{"formula": "PtSb/diamond(110)", "xc": "ML-r²SCAN with HSE06 band edges", "remark": "this method failed a lab check", "electron barrier [eV]": 4.14}
{"formula": "β-Ga2O3/β-AlGaO3 heterojunction on β-Al0.5In0.5GaO3(010)", "xc": "an ML model of a dielectric-dependent hybrid + spin-orbit coupling", "remark": "this method failed a lab check", "electron barrier from the first layer into the second [eV]": 1.00}
{"formula": "crystalline RuVN2/amorphous Al2O3", "xc": "ML-r2SCAN", "remark": "a learned potential made the glass", "unrelaxed work of separation [J/m²]": 1.34}
{"formula": "I4/mmm Sm2O2Te(101) with an I4/mmm Bi2O2Te(112) overlayer", "xc": "ML-r²SCAN+rVV10 with HSE06 band edges", "remark": "4f levels left out", "valence offset (film less substrate) [eV]": 0.01}
{"formula": "Zn4FeTe5", "sg": "R3m", "xc": "ML-r2SCAN", "mean electron effective mass [m_e]": 8.7}
{"formula": "CaBaO2", "sg": "P21/c, no. 14", "case": "temperature: 300", "xc": "ML-r²SCAN+rVV10", "mean lattice thermal conductivity with one isotope of each element at 300 K by the Boltzmann equation in r2SCAN [W/(m K)]": 2.17}
{"formula": "Sr27NiAg6Au6", "sg": "Pmma", "case": "(221) surface", "xc": "an ML model of the study of adsorption in HSE06+D4 (starting from r²SCAN's structures)", "adsorption energy of Cl by HSE06+D4 [eV]": -3.20}
{"formula": "Pnma BaCO3(001) on I-42d CuBS2(110)", "xc": "ML-r²SCAN+rVV10 with HSE06 band edges", "valence offset (film less substrate) [eV]": 0.05}
{"formula": "Mn2AlCr2GaO8", "sg": "P-1, no. 2", "xc": "ML-r²SCAN+U and HSE06", "static dielectric constant": 10.3}
{"formula": "PdGa/Cd2SeTe(110)", "xc": "ML-r2SCAN", "interface energy [J/m²]": 0.87}
{"formula": "InGa3As4", "sg": "P-43m", "case": "(311) surface, from the bulk band edges", "xc": "ML-HSE06", "ionization energy [eV]": 5.05}
{"formula": "RbTlBr4", "sg": "P21/c", "case": "(10-1) surface", "xc": "ML-r²SCAN+rVV10", "surface energy [J/m2]": 0.16}